Task: estimate the ML-r²SCAN result for Sr2YbMnB4 [Pbca].
Answer: predicted VBM–CBM gap 0.00 eV

Task: estimate the ML-r²SCAN result for a (001)-oriented surface of monoclinic cesium chromium telluride (CsCr2Te4) [P2/m, No. 10].
Answer: vacuum work function 1.77 eV

Task: estimate the ML-r²SCAN result for Fe6MnSb2 [P-62m].
Answer: ΔEf 0.14 eV atom⁻¹

Q: What does ML-r²SCAN give for orthorhombic Li8P2Te [Cmc21, No. 36]?
A: The hole effective mass mh* is 0.84 m_0.

Q: What does ML-HSE06 give for amorphous Sb13As12Te64Se11 (remark: a learned potential made the glass)?
A: The predicted bandgap without tail states is 1.22 eV.

Task: estimate the ML-r2SCAN+rVV10 result for the alpha-Se4N4 (100) surface.
Answer: specific surface energy 0.18 J/m^2

Q: What does ML-r2SCAN+rVV10 with HSE06 band edges give for half-Heusler VFeSb(110) deposited on monoclinic Y2SiO5(10-1)?
A: The VBO (VFeSb relative to Y2SiO5) is 3.72 eV.

Q: What does ML-r2SCAN+rVV10 give for amorphous Si28In20Te52 (remark: a learned potential made the glass)?
A: The Young's modulus (Y) is 25.8 GPa.

Q: What does ML-r²SCAN give for Ba3Li6YSc2O16 [Pnnm]?
A: The predicted VBM–CBM gap is 0.00 eV.

Q: What does ML-r2SCAN with hybrid band edges give for amorphous La0.7P0.3O1.8 on monolayer WSe2 (remark: a learned potential made the glass; this method failed a lab check)?
A: The electron barrier height is 3.09 eV.

Q: What does ML-r²SCAN give for a dilute Bi solute in Co [Fm-3m]?
A: The solution energy E_sol (elemental solute reference) is 2.52 eV.

Q: What does ML-r²SCAN give for the (0001) surface of Ti3Rh4Au [R-3m]?
A: The vacuum work function is 4.67 eV.

Q: What does ML-r2SCANh give for orthorhombic ISbO4 [Pna21, No. 33]?
A: The ion-clamped dielectric constant is 4.65.

Q: What does ML-r²SCAN give for the triclinic LaAcH2Cl4 (01-1) surface [P-1, No. 2]?
A: The ionization potential (IP) is 7.18 eV.

Task: estimate the ML-r2SCAN+rVV10 result for chalcopyrite SnMgP2.
Answer: isotropic average of the lattice thermal conductivity tensor at room temperature without isotopic disorder (phonon Boltzmann equation, r2SCAN meta-GGA) 20.6 W m⁻¹ K⁻¹

Task: estimate the ML model of a dielectric-dependent hybrid with spin–orbit coupling result for the Y0.5La0.5ScO3/SrGeO3 heterojunction, (001) orientation, at the in-plane lattice constant of CaTiO3 (remark: this method failed a lab check).
Answer: CBO (SrGeO3 relative to Y0.5La0.5ScO3) -3.84 eV

Q: What does ML-HSE06 give for orthorhombic potassium technetium bromide (KTcBr5) [P212121, No. 19]?
A: The predicted VBM–CBM gap is 2.44 eV.

Q: What does ML-r²SCAN give for Er2Mo2Ge3 [C2/m]?
A: The G-modulus is 75 GPa.

Task: estimate the ML-r2SCAN+rVV10 result for rhombohedral thallium calcium iodide (Tl2Ca3I8) [R-3m, No. 166].
Answer: hole effective mass mh* 1.24 m_0

Q: What does ML-r2SCAN+rVV10 give for monoclinic HfHg3Se2Cl6 [P21/c, No. 14]?
A: The electron effective mass is 0.86 m_0.

Q: What does ML-r²SCAN give for amorphous Ba54Te46 oxide (remark: a learned potential made the glass)?
A: The static dielectric constant is 13.1.

Q: What does ML-r2SCAN+D4 give for the (01-1) surface of C9H16O4 [P-1]?
A: The ionization potential (IP) is 5.67 eV.

Task: estimate the ML-r²SCAN result for tetragonal ScCuOSe [P4/nmm, No. 129].
Answer: εs 27.0

Q: What does ML-r²SCAN give for MnGa5Ni2Pd2 [P4/mmm]?
A: The unscreened plasma frequency is 5.28 eV.